Machine-learning estimates, not calculations

compound & functional & remark & result \\
\hline
Y₂C₃(100)/Mg₃NF₃(100) interface & ML-estimated r2SCAN+rVV10 & this method failed a lab check: work of separation & work of separation per unit area 1.03 J m⁻² \\
V₂MoO₈(010)/hexagonal CdS(101̄0) interface & ML-estimated r2SCAN+rVV10 & - & work of separation per unit area 0.76 J m⁻² \\
Pnma GdScO3(110) on P63mc AlN(11-20) & ML-estimated r2SCAN+rVV10 & - & work of separation per unit area 2.66 J m⁻² \\
Te₂O₅(001)/Na₂PtO₂(011) interface & ML-estimated r2SCAN+rVV10 & - & work of separation per unit area 0.92 J m⁻² \\
R-3m TlErS2(0001) on I4/mmm Bi2O2Te(112) & ML-estimated r2SCAN+rVV10 & - & work of separation per unit area 0.32 J m⁻² \\
Se(101̄0)/ZrS₃(001) interface & ML-estimated r2SCAN+rVV10 & - & work of separation per unit area 0.24 J m⁻² \\
LaMg(110)/tetragonal PbTiO₃(100) interface & ML-estimated r2SCAN+rVV10 & this method failed a lab check: work of separation & work of separation per unit area 2.36 J m⁻² \\
Pd(111)/HfC(001) interface & ML-estimated r2SCAN+rVV10 & this method has passed no lab check, and failed one on pairs that react & interface separation energy 3.19 J m⁻² \\
PdHg(101)/PbBr₂(100) interface & ML-estimated r2SCAN+rVV10 & this method failed a lab check: work of separation & work of separation per unit area 0.38 J m⁻² \\
PtCoO₂(0001)/NbGe₂(101̄1) interface & ML-estimated r2SCAN+rVV10 & - & work of separation per unit area 4.95 J m⁻² \\
Pd₁₆S₇(110)/Au(111) interface & ML-estimated r2SCAN+rVV10 & - & work of separation per unit area 2.26 J m⁻² \\
Fe₃Si(110)/TiAl₃(001) interface & ML-estimated r2SCAN+rVV10 & - & work of separation per unit area 3.69 J m⁻² \\
TbMg(100)/LaBi(100) interface & ML-estimated r2SCAN+rVV10 & - & work of separation per unit area 1.44 J m⁻² \\
Ba₂SnO₄(001)/PbBrF(001) interface & ML-estimated r2SCAN+rVV10 & - & work of separation per unit area 0.32 J m⁻² \\
Cu(111)/Bi₂O₂S(110) interface & ML-estimated r2SCAN+rVV10 & this method failed a lab check: work of separation & work of separation per unit area 0.81 J m⁻² \\
RbHoO₂(101̄4)/LaCuOSe(101) interface & ML-estimated r2SCAN+rVV10 & - & work of separation per unit area 0.89 J m⁻² \\
Pm-3m TmAu(100) on Fm-3m Co2MnGe(100) & ML-estimated r2SCAN+rVV10 & - & work of separation per unit area 3.8 J m⁻² \\
P4/mmm MnIr(101) on Fm-3m Co2FeGa(100) & ML-estimated r2SCAN+rVV10 & - & work of separation per unit area 4.35 J m⁻² \\
Pm-3m TmAu(100) on Pm-3m K3AuO(110) & ML-estimated r2SCAN+rVV10 & this method failed a lab check: work of separation & work of separation per unit area 1.05 J m⁻² \\
Fm-3m Ir2P(111) on Pm-3m AuZn(111) & ML-estimated r2SCAN+rVV10 & - & work of separation per unit area 2.73 J m⁻² \\
Nb₃S₄(112̄0)/IrSi(101) interface & ML-estimated r2SCAN+rVV10 & - & work of separation per unit area 1.68 J m⁻² \\
P(010)/Si₃Ge(110) [diamond structure (100)] interface & ML-estimated r2SCAN+rVV10 & - & work of separation per unit area 0.8 J m⁻² \\
BaAgP(0001)/Ag₄SiO₄(101) interface & ML-estimated r2SCAN+rVV10 & - & work of separation per unit area 2.17 J m⁻² \\
Pm-3m SrMg(100) on Pnma YF3(010) & ML-estimated r2SCAN+rVV10 & this method failed a lab check: work of separation & work of separation per unit area 0.6 J m⁻² \\